Estimated by a model fitted to DFT

| Formula | Space group | System | Theory | Remark | Result |
|---|---|---|---|---|---|
| 4H-SiC | P63mc | Cr on C's site next to Si on C's site | ML-DFT-HSE06 | - | binding energy Eb for Cr_C⁺² + Si_C⁺¹ -> (Cr_C–Si_C)⁺³ (positive = bound) 0.07 eV |
| monoclinic HfO2 | P21/c | Cu on Hf's site next to Ti on Hf's site | estimated DFT-HSE06 | shallow levels aren't counted | (−2/−3) CTL above the VBM 3.08 eV |
| theta-Al₂O₃ | - | nearest-neighbor Mn_Al–Cl_O pair | ML-estimated DFT-HSE06 | - | binding energy Eb for Cl_O⁺¹ + Mn_Al⁰ -> (Cl_O–Mn_Al)⁺¹ (positive = bound) 0.44 eV |